{"compound": "triclinic Sr2AgCuF8", "space_group": "P-1", "system": "calculated at 300 K", "method": "ML-DFT (r2SCAN)", "CV/V [MJ/(m³ K)]": 2.5}
{"compound": "monoclinic YVSSe2", "space_group": "C2/m", "system": "calculated at 300 K", "method": "ML-DFT (r2SCAN)", "CV/V [MJ/(m³ K)]": 1.8}
{"compound": "hexagonal Dy3CuGeS7", "space_group": "P63", "system": "calculated at 300 K", "method": "ML-DFT (r2SCAN)", "CV/V [MJ/(m³ K)]": 1.8}
{"compound": "orthorhombic Al3Ga5B2As10", "space_group": "Fmm2", "system": "calculated at 300 K", "method": "ML-r2SCAN+rVV10", "CV/V [MJ/(m³ K)]": 1.8}
{"compound": "monoclinic KCdAuS2", "space_group": "P2/c", "system": "calculated at 300 K", "method": "ML-r2SCAN+rVV10", "CV/V [MJ/(m³ K)]": 1.5}
{"compound": "monoclinic KMg2InS4", "space_group": "P2/c", "system": "calculated at 300 K", "method": "ML-DFT (r2SCAN)", "CV/V [MJ/(m³ K)]": 1.7}
{"compound": "rhombohedral InSiSe", "space_group": "R-3m", "system": "calculated at 300 K", "method": "ML-r2SCAN+rVV10", "CV/V [MJ/(m³ K)]": 1.4}
{"compound": "tetragonal CeHfO4", "space_group": "I41/amd", "system": "calculated at 300 K", "method": "ML-r2SCAN+U", "CV/V [MJ/(m³ K)]": 2.6}
{"compound": "HgF2", "space_group": "P21/c", "system": "at 300 K", "method": "ML-DFT (r2SCAN)", "CV/V [MJ/(m³ K)]": 2.6}
{"compound": "hexagonal Ca7H12Br2", "space_group": "P-6", "system": "calculated at 300 K", "method": "ML-DFT (r2SCAN)", "CV/V [MJ/(m³ K)]": 1.7}
{"compound": "orthorhombic NaF2", "space_group": "Pbcn", "system": "calculated at 300 K", "method": "ML-r2SCAN+rVV10", "CV/V [MJ/(m³ K)]": 2.8}
{"compound": "monoclinic Ca2LuRuO6", "space_group": "P21/c", "system": "calculated at 300 K", "method": "ML-DFT (r2SCAN)", "CV/V [MJ/(m³ K)]": 2.7}